Surrogate-model predictions

ML-estimated r2SCAN+rVV10 gives BaHCl(001) [P4/nmm] deposited on CdSe(110) [F-43m] a work of separation of 0.26 J/m².
ML-estimated r2SCAN+rVV10 gives Ni(111) on Ti-ended TiB2(0001) (aluminium diboride structure) (remark: this method has passed no lab check, and failed one on pairs that react) a work of separation of 5.6 J/m².